Properties predicted by machine learning for materials that may not exist

NaNbO3/BiInO3 on AgNbO3(001) / an ML model of a dielectric-dependent hybrid + spin-orbit coupling (remark: this method failed a lab check) / barrier height for electrons going from NaNbO3 to BiInO3: 1.06 eV
Sr0.5Ca0.5SnO3/NaTaO3 interface grown on SrZrO3(001) / an ML model of a dielectric-dependent hybrid + spin-orbit coupling (remark: this method failed a lab check) / barrier height for electrons going from Sr0.5Ca0.5SnO3 to NaTaO3: 0.23 eV